Surrogate-model predictions

Calculations on Fd-3m Fe3O4(110) on Pmc21 ScAlN2(010) [wurtzite (10-10)] with ML-r²SCAN+rVV10 (remark: this method failed a lab check: work of separation) yield a work of interfacial separation of 2.55 J/m².

With ML-r²SCAN+rVV10, we obtain for the V-terminated SrVO3(001)–Be(0001) interface (remark: this method has passed no lab check, and failed one on pairs that react) a work of separation (WoS) of 1.62 J/m².